{"compound": "Pr2Te2SeO12", "space_group": "P-3m1", "method": "ML-r²SCAN", "B_0 [GPa]": 93}
{"compound": "interface between Cu(001) and MgAl2O4(001) (spinel structure)", "method": "ML-r²SCAN+rVV10 with HSE06 band edges", "barrier height Φ_Bn [eV]": 3.08}
{"compound": "LaAlO3/KNbO3 heterojunction, strained to SrTiO3 (001)", "method": "an ML model of a dielectric-dependent hybrid with spin–orbit coupling", "remark": "this method failed a lab check", "valence-band edge of the first layer above that of the second layer [eV]": 0.04}
{"compound": "Rh dissolved in Cu at 550 K", "method": "ML-r²SCAN", "ΔG_seg (bulk → GB) [eV]": -0.13}
{"compound": "LaP3O9(010) surface", "space_group": "C222_1", "system": "from the bulk band edges", "method": "ML-r²SCAN", "valence band maximum below the vacuum level [eV]": 10.08}
{"compound": "interface between SrSi3 and a-Al2O3", "method": "ML-r²SCAN", "remark": "a learned potential made the glass", "work of separation with slabs frozen at the interface geometry [J/m2]": 1.45}
{"compound": "a-Hf–Mg–O–N (32 at.% Hf, 10.7 at.% Mg, 23 at.% O and 34.4 at.% N)", "method": "ML-r²SCAN+rVV10", "remark": "a learned potential made the glass", "energy of formation [eV/atom]": -2.37}
{"compound": "ZrZn on diamond(001)", "method": "ML-r²SCAN with HSE06 band edges", "remark": "this method failed a lab check", "barrier height Φ_Bn [eV]": 4.10}
{"compound": "ScHf5Si4 (scandium hafnium silicide)", "space_group": "P4/m", "system": "(310) surface", "method": "ML-r²SCAN", "surface energy γ [J/m2]": 2.11}
{"compound": "orthorhombic BaBr2(100) on a tetragonal BaTe3(100) substrate, coincidence cell 2", "method": "ML-r²SCAN+rVV10", "remark": "this method failed a lab check", "interfacial work of separation [J/m2]": 0.42}
{"compound": "LiCdInP2", "space_group": "P-4m2", "method": "ML-r²SCAN", "formation enthalpy [eV/atom]": -0.44}
{"compound": "Pd(110)/monolayer antimonene", "method": "ML-r²SCAN+rVV10", "unrelaxed interfacial cleavage energy [J/m2]": 3.13}
{"compound": "intermetallic CaPt2Cu2Sc(132) surface", "space_group": "Imm2", "method": "ML-BEEF-vdW, on RPBE's structures", "O adsorption energy (BEEF-vdW) [eV]": -1.41}
{"compound": "La5PdPt5Se8 (lanthanum palladium platinum selenide)", "space_group": "P2_1/m", "system": "(100) surface", "method": "ML-r²SCAN", "r2SCAN E_ad(OOH) [eV]": 2.85}
{"compound": "Na2SrCeS4 (sodium strontium cerium sulfide)", "space_group": "P2/m", "method": "ML-r²SCAN", "ε_elec from r2SCAN": 5.19}
{"compound": "Mo2C/InP(001) interface", "method": "ML-r²SCAN", "specific interface energy γ_i [J/m2]": 1.18}